A machine-learned model estimated all of the following values to approximate the stated functional; they are not calculations or measurements. Some random noise has been added.

Property: binding energy for neutral pair from neutral constituents (energy released on pairing); system: the F<sub>i</sub>-Si<sub>P</sub> associate in zinc-blende InP; ML-estimated HSE value: 0.8 eV.
Note on the Mg(0001)/bixbyite-type Sc₂O₃(110) interface with 11.7 atoms of fluorine per square nanometre (remark: not checked against measurements): relaxed separation work with ML-estimated r²SCAN is about 1.15 J/m^2.
In the ML-estimated HSE description of P on S's site next to interstitial Ru in zinc-blende ZnS (F-43m), the binding energy (positive if they attract) (between neutral defects) is 3.66 eV.
Entry for the dopant-decorated vacancy SbIn3V in Si: ML-estimated HSE total binding energy (energy released on assembling the neutral cluster from isolated neutral defects) = 6.4 eV.
With the ML-estimated r²SCAN functional, the minimum segregation energy (interface minus semiconductor interior, at the most favourable site) for zinc substituting for Si at the junction of Mg₂La (relaxed from COD 2206344) and Si(111) (remark: an idealized interface) works out to -1.3 eV.
The table lists the ML-estimated HSE binding energy (neutral defects, positive = bound) for the C-Zn pair (C_Si–Zn_i) in HfO4Si (I41/amd) as 1.9 eV.
At the ML-estimated r²SCAN level, the dopant segregation energy (positive if the dopant prefers the semiconductor interior to every interface site) for a single selenium atom replacing Ge at the interface between FeGe and Ge(001) (remark: an idealized interface) is -2.6 eV.
At the ML-estimated r²SCAN level, the interface segregation energy (referenced to the dopant inside the semiconductor, negative if the best interface site attracts it) for substitutional bismuth at the plane of contact between Nb₃Ir and Si(111) (remark: an idealized interface) is -0.8 eV.
For the interfacial segregation energy (energy at the preferred interface site, taking the semiconductor interior as zero) of the Ga_Si substitutional defect in the interfacial region of a-TiO₂/Si(001) (remark: an idealized interface; a learned potential made the glass), ML-estimated r²SCAN yields 0.1 eV.
The ML-estimated HSE data give the binding energy of the added interstitial for diamond cubic silicon (Fd-3m) containing interstitial carbon attached to a vacancy whose nearest neighbours include four Mg (remark: all defects neutral) as 1.8 eV.
For a system consisting of Sn(100) on CuAl2-type Ni₂B(101) with 2.5 atoms/nm² of magnesium trapped beneath the film (remark: not checked against measurements), the ML-estimated r²SCAN relaxed separation work (lower of the values for leaving the impurity on the film or on the substrate) is 1.87 J/m^2.
ML-estimated HSE puts the binding energy of the complex for neutral defects (positive if bound) for Fe at an interstitial site complexed with F at an interstitial site in 3C-SiC at 1.9 eV.
The relaxed separation work for the Re(0001)/molybdenum disilicide-type MoSi₂(001) interface with magnesium at a dose of 9.1e14 cm^-2 (remark: this method has passed no lab check, and failed one on pairs that react), according to ML-estimated r2SCAN+rVV10, is 2.9 J/m^2.
We consider a substitutional Ti impurity at the In site next to interstitial N (Ti_In–Nᵢ) in CuAu-I ordered GaInAs₂ (an ordered alloy), for which the ML-estimated HSE association energy for neutral defects (positive means attraction) is about 2.3 eV.
In the case of Au(001) bonded to monoclinic tungsten trioxide-type WO₃(001) with 3.7 atoms of carbon per square nanometre in between (remark: not checked against measurements), the relaxed separation work (lower of the values for leaving the impurity on the film or on the substrate) from ML-estimated r²SCAN is about 0.3 J/m^2.
